Output of a DFT surrogate (not first-principles results).

ML-HSE predicts that SrIn3O7 in Pmmn has an estimated band gap of 1.00 eV.
ML-HSE predicts that BaBeZr2N4 in Cmcm has an estimated band gap of 1.44 eV.
ML-HSE gives C3H3IO2 in Cmce an estimated band gap of 3.64 eV.
ML-HSE predicts that orthorhombic radium mercury fluoride Ra₂HgF₈ in Immm, #71 has an estimated band gap of 1.25 eV.